TiRhF6 (space group P-1, #2) by ML-r²SCAN -> average phonon frequency ⟨ω⟩ 299 cm⁻¹
Nb2MoAl2 (space group P4/mbm, #127) by ML-r²SCAN -> stiffness coefficient c12 115 GPa